# Learned estimates of DFT results (not simulated directly)

When Ba₂LaSbO₆ [P2₁/c] is calculated with ML-DFT-r2SCAN, the ε_∞ is 4.01.
When the Biᵢ defect in yttrium bismuth molybdenum oxide Y₃BiMoO₉ [P4/n] is calculated with ML-DD-RSH-CAM (remark: further charges may be stable), the (1+/0) CTL above the VBM is 2.54 eV.
We ran ML-r2SCAN+rVV10 on CsMgScSe3 [Cmcm] and found that its valence-band hole effective mass is 0.80 mₑ.
We ran ML-r2SCAN+rVV10 on glassy Ga₂₉Sb₁₂Te₅₉ (at.%) (remark: a learned potential made the glass) and found that its elastic modulus (E) is 26.4 GPa.
We ran an ML model of the study of adsorption in HSE06 (starting from r2SCAN's structures) on the (100) facet of RhAsO₄ [I4mm] and found that its energy of adsorption of OH from the Heyd–Scuseria–Ernzerhof (HSE06) functional is 0.62 eV.
When CsVP₂O₇ [P2₁/c] is calculated with ML-r2SCAN+U, the valence-band hole effective mass is 12.8 mₑ.
When InTaO₄(010) [P2/c] on a MnF₂(100) [P4₂/mnm] substrate is calculated with ML-r2SCAN+rVV10 with HSE06 band edges, the ΔE_v (InTaO₄ relative to MnF₂) is -1.27 eV.
We ran ML-DFT-HSE06 on Rb3BiSc2Se6 [C2/m] and found that its estimated bandgap energy is 2.87 eV.
We ran ML-DFT-r2SCAN on Mn3HfN4 [Pm-3m] and found that its average linear thermal expansion coefficient at room temperature is 9.4 ppm/K.
We ran ML-r2SCAN+rVV10 on the MgPTe₃ homobilayer (remark: this method failed a lab check) and found that its separation work is 0.247 J m-2.
We ran ML-DFT-HSE06 on HfPdPSn [F-43m] and found that its estimated bandgap energy is 0.00 eV.
We ran ML-DFT-r2SCAN on BeTe(001) contacted by YC₂ and found that its interfacial energy is -0.46 J m-2.